Predictions of a model fitted to DFT for possibly hypothetical materials (not first-principles results):

At the ML-r²SCAN level, the (11-20) face of Nd2O4 in P-3m1 (remark: 4f levels left out) shows an ionization energy of 4.2 eV.
According to ML-r²SCAN, the (102) face of C12H12N2O2 in P2_1/c has an ionization energy of 5.4 eV.
According to ML-r²SCAN, the (101) face of NbScPr2O7 in Imma (remark: 4f levels left out) has an ionization energy of 6.0 eV.
According to ML-r²SCAN+rVV10, the (011) surface of Bi3AsTe6 in Pm has an ionization energy of 5.0 eV.
According to ML-r²SCAN+rVV10, the (101) surface of Li2ZnGeTe4 in I-4 has an ionization energy of 5.3 eV.
According to ML-r²SCAN, the (10-14) face of AuCoSe2 in R-3m has an ionization energy of 5.2 eV.
At the ML-r²SCAN+rVV10 level, the (010) face of GaCoCaGeO6 in Pc shows an ionization energy of 6.0 eV.
At the ML-r²SCAN level, the (114) face of scheelite-type CaSeO4 shows an ionization energy of 7.8 eV.
At the ML-r²SCAN+rVV10 level, the (10-12) face of BeKAs in P-6m2 shows an ionization energy of 3.4 eV.
At the ML-r²SCAN+rVV10 level, the (101) face of Ca2O2Br2 in C2/m shows an ionization energy of 6.3 eV.
At the ML-r²SCAN level, the (100) surface of MgZrS3 in P21/m shows an ionization energy of 6.6 eV.
According to ML-r²SCAN, the (114) surface of Be3OS2 in I-4m2 has an ionization energy of 6.6 eV.
At the ML-r²SCAN level, the (110) face of ordered ZnTe0.6Se0.4 in C2 shows an ionization energy of 5.7 eV.
At the ML-r²SCAN level, the (510) face of Be7Mg5As8 in C2/m shows an ionization energy of 4.5 eV.
At the ML-r²SCAN+rVV10 level, the (0001) face of AlScZnMgSe5 in R3m shows an ionization energy of 5.4 eV.
At the ML-r²SCAN+rVV10 level, the (102) face of CuPrO2 in P2_1/c (remark: 4f levels left out) shows an ionization energy of 3.9 eV.
At the ML-r²SCAN level, the (010) face of AgCaSrF5 in Cmcm shows an ionization energy of 6.1 eV.
According to ML-r²SCAN, the (011) face of HfInBr7 in P2_1/c has an ionization energy of 7.4 eV.
At the ML-r²SCAN level, the (11-1) surface of SiCBr3F3 in C2/m shows an ionization energy of 7.6 eV.
At the ML-r²SCAN+rVV10 level, the (130) surface of Ba2CdBi2 in Cmc21 shows an ionization energy of 3.3 eV.
According to ML-r²SCAN, the (11-1) surface of Cu2Ni3Os5F30 in C2/c has an ionization energy of 7.0 eV.
According to ML-r²SCAN+U, the (110) face of GaRbGe4Se10 in Pc has an ionization energy of 5.4 eV.
According to ML-r²SCAN, the (10-11) face of PdNi3Ca3O8 in R-3m has an ionization energy of 3.5 eV.
According to ML-r²SCAN, the (100) face of Al2CaO4 in Pnma has an ionization energy of 3.8 eV.